At the ML-r²SCAN level, Ru3Er2Si5 [No. 72] shows an interband ε2 (1.25 eV) of 20.1.
At the ML-r²SCAN level, S2Fe3Rh [No. 194] shows an interband ε2 (1.25 eV) of 29.0.
At the ML-r²SCAN level, SnCu2Sc2 [No. 127] shows an interband ε2 (1.25 eV) of 29.2.
According to ML-r2SCAN+rVV10, Bi4Sr2Ba3 [No. 12] has an interband ε2 (1.25 eV) of 2.33.